# Machine-learning estimates for real and hypothetical materials (not calculations)

Formula	Space group	Method	Predicted VBM–CBM gap [eV]
trigonal CuSe	P3m1	ML-r²SCAN+rVV10	0.00
cubic ScHfCoCu	Pm-3m	ML-r²SCAN	0.00
orthorhombic Sr<sub>28</sub>Al<sub>7</sub>Ge<sub>3</sub>Sb<sub>32</sub>	Cmmm	ML-r²SCAN+rVV10	0.00
tetragonal Pd<sub>5</sub>Au<sub>4</sub>Zn	P4/mmm	ML-r²SCAN	0.00